ML-r²SCAN predicts that a solid solution of palladium in tungsten at a temperature of 650 K has a Gibbs free energy of grain boundary segregation of -1.5 eV.
ML-r²SCAN gives a solid solution of bismuth in silver at a temperature of 550 K a Gibbs free energy of grain boundary segregation of -0.3 eV.
ML-r²SCAN gives a solid solution of iron in aluminum at a temperature of 650 K a Gibbs free energy of grain boundary segregation of -0.3 eV.
ML-r²SCAN gives a solid solution of scandium in ruthenium at a temperature of 900 K a Gibbs free energy of grain boundary segregation of -0.5 eV.